Predictions of a model fitted to DFT (not first-principles results).

When a C substitutional on Bi in Ca5Bi3F (I4/mcm) is calculated with ML-r2SCAN+rVV10 with HSE06 band edges (remark: further charges may be stable), the transition level above valence band (+1/0) is 0.0 eV. We ran ML-r2SCAN with HSE06 band edges on interstitial Se in Tb3InSe6 (Pnnm) (remark: further charges may be stable; 4f levels left out) and found that its transition level above valence band (+1/0) is 0.4 eV. We ran ML-r2SCAN with HSE06 band edges on the O vacancy in BiVO4 (P2_1/c) (remark: further charges may be stable) and found that its transition level above valence band (+1/0) is 3.4 eV. We ran ML-r2SCAN+rVV10 with HSE06 band edges on an Al substitutional on Mg in Mg2ZnTe3 (Cc) (remark: further charges may be stable) and found that its transition level above valence band (+1/0) is 2.6 eV. When an Al substitutional on Mg in MgZnS2 (P-4m2) is calculated with ML-r2SCAN with HSE06 band edges (remark: further charges may be stable), the transition level above valence band (+1/0) is 3.8 eV. We ran ML-DFT-HSE06 on Pt on Cu's site in KCuS2 (P4/mbm) (remark: further charges may be stable) and found that its transition level above valence band (+1/0) is 0.7 eV. When a Sn substitutional on In in CuInO2 (R-3m) is calculated with ML-DFT-HSE06 (remark: further charges may be stable), the transition level above valence band (+1/0) is 1.6 eV. We ran ML-r2SCAN with HSE06 band edges on a Zn-on-In antisite in Zn5In2S8 (C2) (remark: further charges may be stable) and found that its transition level above valence band (+1/0) is 0.2 eV. When a F substitutional on Se in Sc2TeSe2 (Immm) is calculated with ML-DFT-HSE06 (remark: further charges may be stable), the transition level above valence band (+1/0) is 1.4 eV. We ran ML-DFT-HSE06 on O vacancy in Ba20Nb5Al3Ga2O40 (C2) (remark: further charges may be stable) and found that its transition level above valence band (+1/0) is 3.8 eV. We ran ML-r2SCAN with HSE06 band edges on Sn on O's site in La2Zr2O7 (C2/m) (remark: further charges may be stable) and found that its transition level above valence band (+1/0) is 3.4 eV. When Tm on Te's site in Ba2YGaTe5 (Cmc21) is calculated with ML-DFT-HSE06 (remark: further charges may be stable; 4f levels left out), the transition level above valence band (+1/0) is 1.0 eV. When a F substitutional on Te in Ga2TeSe2 (I4_1md) is calculated with ML-r2SCAN+rVV10 with HSE06 band edges (remark: further charges may be stable), the transition level above valence band (+1/0) is 1.1 eV. We ran ML-r2SCAN with HSE06 band edges on the N vacancy in Ca2VN3 (Cmc2_1) (remark: further charges may be stable) and found that its transition level above valence band (+1/0) is 2.2 eV. When Cl on O's site in BaCO3 (Pmmn) is calculated with ML-DFT-HSE06 (remark: further charges may be stable), the transition level above valence band (+1/0) is 3.6 eV. We ran ML-DD-RSH-CAM on a vanadium-on-Er antisite in ErVO4 (I4_1/amd) (remark: further charges may be stable; 4f levels left out) and found that its transition level above valence band (+1/0) is 2.2 eV. We ran ML-r2SCAN with HSE06 band edges on a Ni substitutional on Cu in Cu2ZnIn2S5 (Cm) (remark: further charges may be stable) and found that its transition level above valence band (+1/0) is 0.6 eV. We ran ML-DD-RSH-CAM on Cr on As's site in CrAsS (P213) (remark: further charges may be stable) and found that its transition level above valence band (+1/0) is 0.1 eV. When a Mg substitutional on Mn in TlLuMnSe3 (Cmcm) is calculated with ML-DFT-HSE06 (remark: further charges may be stable), the transition level above valence band (+1/0) is 0.2 eV. When a S substitutional on F in BaMg(BO3)F (P-6) is calculated with ML-r2SCAN with HSE06 band edges (remark: further charges may be stable), the transition level above valence band (+1/0) is 1.9 eV. We ran ML-r2SCAN+rVV10 with HSE06 band edges on a N substitutional on O in Bi2S6O21 (P-1) (remark: further charges may be stable) and found that its transition level above valence band (+1/0) is 0.7 eV. When a Br substitutional on S in BaS3 (P-42_1m) is calculated with ML-DFT-HSE06 (remark: further charges may be stable), the transition level above valence band (+1/0) is 0.7 eV. When interstitial O in SrHfO3 (Pnma) is calculated with ML-DFT-HSE06 (remark: further charges may be stable), the transition level above valence band (+1/0) is 0.7 eV. We ran ML-r2SCAN with HSE06 band edges on interstitial Ba in BaAgP (P6_3/mmc) (remark: further charges may be stable) and found that its transition level above valence band (+1/0) is 0.7 eV. When Au on Ag's site in AgCd2GaS4 (I-42m) is calculated with ML-r2SCAN with HSE06 band edges (remark: further charges may be stable), the transition level above valence band (+1/0) is 0.6 eV. We ran ML-DFT-HSE06 on interstitial H in MoO3 (P21/m) (remark: further charges may be stable) and found that its transition level above valence band (+1/0) is 2.4 eV. We ran ML-DFT-HSE06 on a F substitutional on Se in ScSbSe3 (P2_1/m) (remark: further charges may be stable) and found that its transition level above valence band (+1/0) is 0.7 eV. We ran ML-DD-RSH-CAM on an O substitutional on I in ZrI2 (P2_1/m) (remark: further charges may be stable) and found that its transition level above valence band (+1/0) is 0.2 eV. We ran ML-r2SCAN with HSE06 band edges on a Mn substitutional on Zn in ZnSiAs2 (I-42d) (remark: further charges may be stable) and found that its transition level above valence band (+1/0) is 0.0 eV. We ran ML-r2SCAN with HSE06 band edges on a Ho substitutional on Ca in Ba3CaSi2 (Ibam) (remark: further charges may be stable; 4f levels left out) and found that its transition level above valence band (+1/0) is 0.3 eV. When a Zn substitutional on Na in Na2Se (Fm-3m) is calculated with ML-DD-RSH-CAM (remark: further charges may be stable), the transition level above valence band (+1/0) is 4.0 eV.